Estimates from a network trained on simulations

ML-r²SCAN run on tetragonal silver orthosilicate [P42/n] finished: binding energy of the electron polaron = 52 meV
ML-r²SCAN run on monoclinic Al7HN7NaO [C2/m] finished: binding energy of the electron polaron = 114 meV
ML-r²SCAN run on cubic AsNa3Se3 [P213] finished: binding energy of the electron polaron = 113 meV
ML-r²SCAN+rVV10 and r²SCAN run on rhombohedral Al2As4S2Se12Si2Zn [R-3m] finished: binding energy of the electron polaron = 23 meV
ML-r²SCAN run on orthorhombic Cd2SeTe2Zn [Imm2] finished: binding energy of the electron polaron = 6 meV
ML-r²SCAN+rVV10 and r²SCAN run on monoclinic silver gallium oxide [P21/m] finished: binding energy of the electron polaron = 52 meV
ML-r²SCAN+rVV10 and r²SCAN run on rhombohedral LaLiSe2 [R-3m] finished: binding energy of the electron polaron = 59 meV
ML-r²SCAN run on MgZrPd2As2 [I-42d] finished: binding energy of the electron polaron = 5 meV
ML-r²SCAN run on hexagonal KO5Sc3 [P-6m2] finished: binding energy of the electron polaron = 238 meV
ML-r²SCAN+rVV10 and r²SCAN run on orthorhombic CsIO2 [P212121] finished: binding energy of the electron polaron = 127 meV
ML-r²SCAN run on tetragonal Ag2F2SSr2Te [P4mm] finished: binding energy of the electron polaron = 45 meV
ML-r²SCAN+rVV10 and r²SCAN run on tetragonal potassium lead chloride [I4/mcm] finished: binding energy of the electron polaron = 112 meV
ML-r²SCAN+rVV10 and r²SCAN run on Sr8Zn7As7P3 [C2/c] finished: binding energy of the electron polaron = 19 meV
ML-r²SCAN run on triclinic As2N10Si5 [P-1] finished: binding energy of the electron polaron = 161 meV
ML-r²SCAN+rVV10 and r²SCAN run on monoclinic InMgS4Sc [P2/c] finished: binding energy of the electron polaron = 60 meV
ML-r²SCAN run on cubic AlFeHfIr [F-43m] finished: binding energy of the electron polaron = 5 meV